Estimated by a model fitted to DFT

compound & functional & remark & work of separation [J/m²] \\
\hline
hexagonal Ru (10-10) on thortveitite-type In2Si2O7 (010) & surrogate r2SCAN+rVV10 & this method failed a lab check: work of separation & 2 \\
tetragonal TaAs (001) on face-centered cubic Pt (100) & surrogate r2SCAN+rVV10 & - & 4.64 \\
P4/mmm MnPt(110) on P63/mmc Cr2AlC(0001) & surrogate r2SCAN+rVV10 & - & 4.84 \\
Im-3m Ta(111) on P63/mmc Mg(10-10) & surrogate r2SCAN+rVV10 & - & 2.56 \\
orthorhombic BaCO3 (001) on SiC (111)A (F-43m) & surrogate r2SCAN+rVV10 & - & 1.46 \\
hexagonal Tm (0001) on hexagonal NiSb (10-10) & surrogate r2SCAN+rVV10 & - & 2.92 \\
body-centered cubic Ta (100) on NaCl-type LiI (100) & surrogate r2SCAN+rVV10 & this method failed a lab check: work of separation & 0.72 \\
tetragonal NbP (101) on cubic SrMg (110) & surrogate r2SCAN+rVV10 & - & 2.54 \\
orthorhombic RuAs2 (010) on orthorhombic TlF (100) & surrogate r2SCAN+rVV10 & - & 0.36 \\
pyrite CuS2 (100) on cubic ZnGa2O4 (110) & surrogate r2SCAN+rVV10 & this method failed a lab check: work of separation & 0.7 \\
P63/mmc Be(10-10) on I41/amd Sn(110) & surrogate r2SCAN+rVV10 & - & 1.64 \\
I41md NbAs(001) on P3121 GeO2(10-11) & surrogate r2SCAN+rVV10 & this method failed a lab check: work of separation & 3.9 \\
cubic YMg (110) on trigonal Ti2O (01-11) & surrogate r2SCAN+rVV10 & - & 2.26 \\
cubic PdCu3 (111) on cubic ScB12 (111) & surrogate r2SCAN+rVV10 & - & 4.26 \\
delafossite PtCoO2 (01-12) on CsCl-type YAg (110) & surrogate r2SCAN+rVV10 & - & 3.33 \\
body-centered cubic W (111) on anti-ThCr2Si2-type La2BiO2 (101) & surrogate r2SCAN+rVV10 & - & 2.52 \\
B2 TbZn (110) on hexagonal Ti (10-10) & surrogate r2SCAN+rVV10 & - & 3.05 \\
orthorhombic Ni2Si (001) on cubic SrTl (111) & surrogate r2SCAN+rVV10 & - & 2.29 \\
orthorhombic Ni2Si (100) on tetragonal Co2B (211) & surrogate r2SCAN+rVV10 & - & 4.71 \\
orthorhombic Ni3B (010) on rhombohedral Ti2O3 (0001) & surrogate r2SCAN+rVV10 & - & 3.47 \\
I4/mmm NbPd3(001) on Cmc21 Bi2SiO5(100) & surrogate r2SCAN+rVV10 & this method failed a lab check: work of separation & 3.39 \\
trigonal Ag2F (01-11) on monoclinic Nb6C5 (021) & surrogate r2SCAN+rVV10 & - & 2.56 \\
cubic HoTe (100) on tetragonal SnO (001) & surrogate r2SCAN+rVV10 & this method failed a lab check: work of separation & 0.58 \\
Pmmn Cu3Al(001) on I4/mmm ZrAl3(001) & surrogate r2SCAN+rVV10 & - & 2.97 \\
cubic Ir (100) on cubic PtP2 (100) & surrogate r2SCAN+rVV10 & this method failed a lab check: work of separation & 3.89 \\
Fm-3m Pt(100) on P213 ZrOS(100) & surrogate r2SCAN+rVV10 & this method failed a lab check: work of separation & 2.59 \\
Pm-3m SrTl(110) on P63/mmc Tl(10-10) & surrogate r2SCAN+rVV10 & - & 1.02 \\
hexagonal CuS (0001) on tetragonal HfH2 (112) & surrogate r2SCAN+rVV10 & - & 2.6 \\
Fd-3m LaNi2(111) on P63/mmc Be(0001) & surrogate r2SCAN+rVV10 & - & 2.65 \\
orthorhombic Nb5B6 (010) on rhombohedral SbI3 (10-11) & surrogate r2SCAN+rVV10 & this method failed a lab check: work of separation & 2.39 \\
monoclinic Co2Al9 (101) on hexagonal GaS (0001) & surrogate r2SCAN+rVV10 & this method failed a lab check: work of separation & 0.68 \\
hexagonal BeO (10-10) on orthorhombic Bi2GeO5 (110) & surrogate r2SCAN+rVV10 & - & 1.2 \\